a-Si-La-O-N (cation ratio Si:La = 86:14, N/(N+O) = 0.6)
functional: ML-r2SCAN with HSE06's shift
remark: a learned potential made the glass; this method failed a lab check
estimated Eg (Tauc): 4.71 eV

amorphous Ti oxynitride with 43% N
functional: ML-r2SCAN with HSE06's shift
remark: a learned potential made the glass; this method failed a lab check
estimated Eg (Tauc): 2.93 eV

a-SiHfAlOx (Si:Hf:Al = 49:37:14)
functional: ML-r2SCAN with HSE06's shift
remark: a learned potential made the glass; this method failed a lab check
estimated Eg (Tauc): 6.08 eV

amorphous Ge37Co23Zn21Sn19 oxide
functional: ML-r2SCAN with HSE06's shift
remark: a learned potential made the glass; this method failed a lab check
estimated Eg (Tauc): 3.22 eV

a-Ga–Si–Te–S (68 at.% Ga, 12 at.% Si, 2 at.% Te and 18 at.% S)
functional: ML-r2SCAN with HSE06's shift
remark: a learned potential made the glass; this method failed a lab check
estimated Eg (Tauc): 0.95 eV

amorphous Al49B28Si23 oxynitride with 50% N
functional: ML-r2SCAN with HSE06's shift
remark: a learned potential made the glass; this method failed a lab check
estimated Eg (Tauc): 4.94 eV

a-HfNbAlYOx (Hf:Nb:Al:Y = 39:23:22:16)
functional: ML-r2SCAN with HSE06's shift
remark: a learned potential made the glass; this method failed a lab check
estimated Eg (Tauc): 4.47 eV

a-LaHfOx (La:Hf = 61:39)
functional: ML-r2SCAN with HSE06's shift
remark: a learned potential made the glass; this method failed a lab check
estimated Eg (Tauc): 5.30 eV

amorphous silicon zirconium titanium oxide (Zr/(Si+Zr+Ti) = 0.21, Ti/(Si+Zr+Ti) = 0.12)
functional: ML-r2SCAN with HSE06's shift
remark: a learned potential made the glass; this method failed a lab check
estimated Eg (Tauc): 4.87 eV

amorphous magnesium aluminum oxide (Al/(Mg+Al) = 0.11)
functional: ML-r2SCAN with HSE06's shift
remark: a learned potential made the glass; this method failed a lab check
estimated Eg (Tauc): 4.26 eV

amorphous Y78Zr15Te7 oxide
functional: ML-r2SCAN with HSE06's shift
remark: a learned potential made the glass; this method failed a lab check
estimated Eg (Tauc): 4.55 eV

amorphous Hf85Ge15 oxide
functional: ML-r2SCAN with HSE06's shift
remark: a learned potential made the glass; this method failed a lab check
estimated Eg (Tauc): 5.34 eV